Approximate values: calculated results with some random noise added.

With approximate HSE, the energy to transfer the dopant from the In₀.₅Ga₀.₅As interior to the interface for the chlorine interstitial at the interface between In₀.₅Al₀.₅As and the In₀.₅Ga₀.₅As(001) substrate (at a coverage of 1.44 × 10¹⁴ atoms cm⁻²) is about -0.2 eV.
The short answer is that the approximate HSE binding energy Eb ((F_O-N_O)³⁺ formed from F_O¹⁺ + N_O²⁺, positive means attraction) for a defect pair of F replacing O and N replacing O (F_O–N_O) in bixbyite yttria is -0.20 eV.
The approximate HSE result for the metastable (1-/0) level's depth below the conduction band minimum of Sr on Hf's site next to Sr on Hf's site in monoclinic HfO2 (P21/c) (remark: the host may rearrange around Sr_Hf–Sr_Hf(0)) is about 4.5 eV.
If approximate r²SCAN is used for a defect pair of Ga replacing Al and Li replacing Al (Ga_Al–Li_Al) in wurtzite aluminum nitride, the resulting (1-/0) level relative to the valence band maximum is 0.60 eV.
With the approximate r2SCAN+rVV10 functional, the work of separation W_sep for P63/mmc Ti2AlN(0001) on Pm-3m FeCo(110) works out to about 5.13 J/m².
In approximate r²SCAN, the energy of segregation from the germanium interior to the interface associated with C in place of Ge or Si at the interface of Ge on Si0.25Ge0.75(001) (1.59×10¹⁴ per cm²) (remark: the alloy is an ordered stand-in) is about -0.1 eV.
Checked the approximate HSE (4+/5+) level's depth below the conduction band minimum for a defect pair of Ca replacing Al and N replacing O (Ca_Al–N_O) in corundum (aluminum oxide) (remark: Ca_Al–N_O(+5) may not be converged; Ca_Al–N_O(+4) can rearrange into a lower defect; Ca_Al–N_O(+4) may not be converged; the host may rearrange around Ca_Al–N_O(+4)) and got about 9.2 eV.
Approximate r2SCAN with HSE06 band edges puts the φBp for Y5Si3 on Si(111), with segregated La (remark: this method failed its lab check) at 0.64 eV.
We report the approximate r²SCAN highest TS energy among impurity hops for vacancy-mediated vanadium diffusion on the W sublattice in bcc tungsten as about 1.82 eV.
Method: approximate r²SCAN; property: energy to transfer the dopant from the GaSb interior to the interface; structure: the hydrogen interstitial at the interface between InAs and the GaSb(001) substrate (at a coverage of 1.33 × 10¹⁴ atoms cm⁻²); value: about -0.09 eV.
Our approximate HSE estimate of the energy of segregation from the silicon interior to the interface for carbon occupying Ge or Si lattice sites at the interface of Si₀.₅Ge₀.₅ on (001)-oriented silicon (at a coverage of 1.69 × 10¹⁴ atoms cm⁻²) (remark: the alloy is an ordered stand-in) is about -0.1 eV.
What does approximate HSE give for the binding energy Eb (neutral defects, positive means attraction) of Si on Ga's site next to a vacancy of Ga in CuAu-I ordered InGaAs2 (P-4m2, an ordered alloy) (remark: Si_Ga–v_Ga can rearrange into a lower defect; v_Ga can rearrange into a lower defect)? about 1.3 eV.
In the approximate r²SCAN description of Cd in place of Al or Ga at the interface of AlAs on GaAs(001) (1.56×10¹⁴ per cm²), the energy to transfer the dopant from the AlAs interior to the interface is about -0.09 eV.
The approximate r2SCAN (VASP, relaxed) number for the ΔE_seg (bulk reference) of Sb for Si in the film (site 4, with 5 Ti and 3 Si as neighbours) at a contact of amorphous Ti0.50Si0.50 on Si, sample 14 is -0.1 eV.
